Machine-learning estimates for possibly hypothetical materials (not calculations)

Q: What does ML-HSE06 with spin–orbit coupling give for GaAs0.8125P0.1875/In0.0625Al0.8125Ga0.125As on In0.0625Ga0.9375P(001) (remark: this method failed a lab check)?
A: The conduction band step from GaAs0.8125P0.1875 to In0.0625Al0.8125Ga0.125As is -0.41 eV.

Task: estimate the ML-HSE06 with spin–orbit coupling result for the interface of InGaAs (In fraction 0.8125) with AlSb, pseudomorphic on InAs(001) (remark: this method failed a lab check).
Answer: valence band step from AlSb to In0.8125Ga0.1875As -0.17 eV

Task: estimate the ML-r²SCAN+rVV10 result for TiAl(101) bonded to Nb2C(01−11) (remark: this method failed a lab check).
Answer: work of separation W_sep 3.68 J/m²

Task: estimate the ML-LDA result for PdInSr4(0001) surface (space group P3m1, #156).
Answer: surface formation energy 0.43 J/m²

Q: What does ML-r2SCAN give for AuRhCa (space group Pnma, #62)?
A: The ħω_p is 2.89 eV.

Q: What does ML-r2SCAN give for TaY2O5 (space group P213, #198)?
A: The modulus of elasticity in shear is 51 GPa.

Task: estimate the ML-HSE06 result for SrGa2O4 (strontium gallate) (space group I-4, #82).
Answer: estimated energy band gap 4.77 eV

Task: estimate the ML-r²SCAN with HSE06 band edges result for the V_O defect in Nd2O3 (neodymium oxide) (space group P-3m1, #164) (in the growth that favours it most) (remark: further charges may be stable).
Answer: midgap formation energy -1.89 eV

Task: estimate the ML-r2SCAN result for Pt2Bi7Zn (space group C2/c, #15).
Answer: estimated energy band gap 0.00 eV

Task: estimate the ML-HSE06 with spin-orbit coupling where it matters, over all directions result for Ga7PN8 (space group Cm, #8) (carriers: electrons).
Answer: electron effective mass 0.37 m_0

Task: estimate the ML-r²SCAN with HSE06's shift result for amorphous Si59Ti29Sb12 oxide (remark: a learned potential made the glass; this method failed a lab check).
Answer: estimated Tauc bandgap Eg 4.60 eV

Task: estimate the ML-r2SCAN result for AlSn6In (space group P4/mmm, #123).
Answer: E_form 0.19 eV per atom

Q: What does ML-r²SCAN+rVV10 give for Al12Sb4Te6As2Se3 (space group I-42m)?
A: The bulk modulus B is 42.6 GPa.

Q: What does ML-r²SCAN+rVV10 give for amorphous Ta16W8.3Al4.3O71.4 (remark: a learned potential made the glass)?
A: The Young's modulus E is 64 GPa.

Task: estimate the ML-HSE06+D3 result for WLiNaS4 (space group Pmm2, #25).
Answer: estimated energy band gap 2.54 eV

Q: What does ML-r²SCAN with HSE06 band edges give for Co/Si(111), with Ba segregated at the interface (remark: this method failed a lab check)?
A: The Schottky barrier to the conduction band is 0.42 eV.

Q: What does ML-PBEsol give for Pt5Ca2N8 (space group P21/m, #11)?
A: The bulk modulus B is 169 GPa.

Task: estimate the ML-r2SCAN result for a neutral Ag vacancy in Zr2Ag (space group P42/mnm) (Ag-rich).
Answer: E_form 1.64 eV

Q: What does ML-r²SCAN on a learned potential's paths give for migration of the indium vacancy in In (indium) (space group Im-3m, #229) (path: the easiest)?
A: The E_mig is 0.13 eV.

Q: What does ML-HSE06 with spin–orbit coupling give for the interface of InGaSb (In fraction 0.4375) with InAlSb (In fraction 0.1875), pseudomorphic on CdSe0.5625Te0.4375(110) (remark: this method failed a lab check)?
A: The valence band step from In0.1875Al0.8125Sb to In0.4375Ga0.5625Sb is 0.38 eV.

Q: What does ML-LDA give for Li2GeTe3(011) surface (space group Imm2, #44)?
A: The surface formation energy is 0.31 J/m².

Task: estimate the ML-r²SCAN+rVV10 result for amorphous As59Te41 oxynitride with 10% N (remark: a learned potential made the glass).
Answer: density 4.91 g cm⁻³

Q: What does ML-r2SCAN give for V2GaLaO8 (space group P-3m1, #164)?
A: The modulus of elasticity in shear is 34.2 GPa.

Q: What does ML-r2SCAN give for Pd6Y2B(0001) surface (space group R-3m, #166)?
A: The workfunction is 4.19 eV.

Task: estimate the ML-PBEsol result for ScZnFe2Re4Si2 (space group Pmmm).
Answer: bulk modulus B 235 GPa

Task: estimate the ML-r2SCAN result for the amorphous SiO2/HfO2 interface with 3.6×10¹⁴ potassium atoms per cm² added as an oxide layer (remark: a learned potential made the glass; this method failed a lab check; the HfO2 is largely crystalline).
Answer: gate threshold voltage shift -2.102 V

Q: What does ML-r2SCAN give for the (411) surface of MgSc3N3 (space group I-43m)?
A: The workfunction is 2.83 eV.

Task: estimate the ML-HSE06 result for CrNi24Sr23O72 (space group P1, #1).
Answer: estimated energy band gap 2.43 eV

Task: estimate the ML-r2SCAN result for Al4PdLa(021) surface (space group Cmcm, #63).
Answer: workfunction 3.35 eV

Q: What does ML-r²SCAN+rVV10 give for La(111) bonded to LiAlO2(100) (remark: this method failed a lab check)?
A: The work of separation W_sep is 0.80 J/m².

Q: What does ML-HSE06 give for H19C16ClO (space group P-1)?
A: The estimated energy band gap is 4.28 eV.

Task: estimate the ML-r²SCAN+rVV10 with HSE06 band edges result for the bixbyite Lu2O3(100)/cubic BaSnO3(100) interface.
Answer: valence band step from BaSnO3 to Lu2O3 0.39 eV